Predictions of a model fitted to DFT for possibly hypothetical materials (not simulated directly).

Calculations on CsLa2CuS4 (space group No. 63) with ML-r²SCAN+rVV10 yield a hole effective mass of 2.24 m_e. With ML-HSE06 with spin-orbit coupling where it matters, averaged at 300 K, over all directions, we obtain for LaY2GaO6 (space group No. 8) a direction-averaged hole mass from HSE06 of 2.20 m_e. Calculations on BeCr2Se4 (space group No. 227) with ML-r²SCAN+rVV10 yield a hole effective mass of 1.08 m_e. With ML-r²SCAN+rVV10, we obtain for Sr2MgSnTe4 (space group No. 10) a hole effective mass of 0.55 m_e. With ML-DFT-r2SCAN, we obtain for NaNSr2O4F2 (space group P21/c) a hole effective mass of 10.9 m_e. Calculations on Sc3InSe6 (space group No. 87) with ML-HSE06 with spin-orbit coupling where it matters, averaged at 300 K, over all directions yield a direction-averaged hole mass from HSE06 of 0.57 m_e. With ML-r²SCAN+rVV10, we obtain for Rb2IrO3 (space group No. 11) a hole effective mass of 10.9 m_e. With ML-DFT-r2SCAN, we obtain for Ca6N3Br2F (space group No. 164) a hole effective mass of 7.9 m_e. Calculations on PtBeGeO4 (space group No. 8) with ML-DFT-r2SCAN yield a hole effective mass of 1.53 m_e. With ML-DFT-r2SCAN, we obtain for Pb2HfS4 (space group No. 80) a hole effective mass of 0.76 m_e. With ML-DFT-r2SCAN, we obtain for LiTl(CO3)2 (space group No. 148) a hole effective mass of 3.5 m_e. Calculations on CsPoCrCl6 (space group No. 149) with ML-r²SCAN+U+rVV10 yield a hole effective mass of 22.9 m_e.